Values estimated by a neural network for materials that may not exist (not simulated directly)

trigonal BaInGaF6 (P3m1, No. 156) was studied in ML-r2SCAN+U, where its largest phonon band gap equals 45 cm-1.

Within ML-r2SCAN+rVV10 with HSE06 band edges, P-3m1 SrMg2As2(0001) on Fm-3m KCl(100) is found to have a conduction band offset E_c(SrMg2As2) − E_c(KCl) of -0.5 eV.